In2B8Rh3W3 (space group P21/m) by ML-r²SCAN → spectral reflectance R(λ) at 450 nm 50.3 %
Sc3Ni2Au (space group P4/mmm) by ML-r²SCAN → spectral reflectance R(λ) at 450 nm 35.1 %
Y8Co2Pd (space group P-6m2) by ML-r²SCAN → spectral reflectance R(λ) at 450 nm 52.1 %
TaNiVS4 (space group Imma) by ML-r²SCAN → spectral reflectance R(λ) at 450 nm 32.7 %
BiAuCu (space group P63/mmc) by ML-r²SCAN → spectral reflectance R(λ) at 450 nm 67.1 %
BaAs2Ge2 (space group I4/mmm) by ML-r²SCAN → spectral reflectance R(λ) at 450 nm 45.6 %
AuZn4Al5 (space group C2/m) by ML-r²SCAN → spectral reflectance R(λ) at 450 nm 80.3 %
Al3Ni4Ag12Mo (space group P-3m1) by ML-r²SCAN → spectral reflectance R(λ) at 450 nm 60.2 %